formula	space group	functional	remark	result
N in Al at 450 K	-	ML-r²SCAN	-	free energy of segregation to grain boundaries -0.39 eV
a-Te0.43P0.38Ti0.19O2.19	-	ML-r²SCAN	a learned potential made the glass	static dielectric constant 15.9
monoclinic Y4Mn9Cu2Pd9 (20-1) surface	P2/m	ML-r²SCAN	-	work function 3.85 eV
Ba0.5Sr0.5Hf0.75Ti0.25O3/KNbO3 heterostructure (substrate: BaZrO3(001))	-	an ML model of a dielectric-dependent hybrid + SOC	this method failed a lab check	electron barrier from the first layer into the second -1.42 eV